ML-HSE06 + SOC predicts that the Al0.1875In0.8125P/Ga0.8125In0.1875As heterojunction grown on InP(001) (remark: this method failed a lab check) has a conduction band offset ΔEc (positive if lower in In0.8125Al0.1875P) of -0.47 eV.
ML-HSE06 + SOC gives Ge0.9375Sn0.0625/Si0.46875Ge0.53125 on In0.325Ga0.675As(110) (remark: this method failed a lab check) a conduction band offset ΔEc (positive if lower in Ge0.9375Sn0.0625) of 0.05 eV.
ML-HSE06 + SOC gives the Ga0.625In0.375As/Ga0.875Al0.125As heterojunction grown on Al0.4375Ga0.5625As(001) (remark: this method failed a lab check) a conduction band offset ΔEc (positive if lower in In0.375Ga0.625As) of 0.41 eV.
ML-HSE06 + SOC gives the MgTe0.6875S0.3125/Al0.8125In0.1875As heterojunction grown on InP(001) (remark: this method failed a lab check) a conduction band offset ΔEc (positive if lower in MgS0.3125Te0.6875) of -0.36 eV.
ML-HSE06 + SOC predicts that AlAs/In0.8125Ga0.1875As on InAs0.625P0.375(001) (remark: this method failed a lab check) has a conduction band offset ΔEc (positive if lower in AlAs) of -0.78 eV.
ML-HSE06 + SOC predicts that the In0.3125Al0.6875As0.125P0.875/In0.0625Al0.9375P0.5625Sb0.4375 heterojunction grown on GaAs(110) (remark: this method failed a lab check) has a conduction band offset ΔEc (positive if lower in In0.3125Al0.6875As0.125P0.875) of -0.18 eV.
ML-HSE06 + SOC predicts that the Ga0.9375In0.0625Sb/Ga0.125In0.875As heterojunction grown on InAs(110) (remark: this method failed a lab check) has a conduction band offset ΔEc (positive if lower in In0.0625Ga0.9375Sb) of -0.94 eV.
ML-HSE06 + SOC predicts that the Al0.4375In0.5625As/In0.25Al0.75As0.6875Sb0.3125 heterojunction grown on GaAs(001) (remark: this method failed a lab check) has a conduction band offset ΔEc (positive if lower in In0.5625Al0.4375As) of 0.12 eV.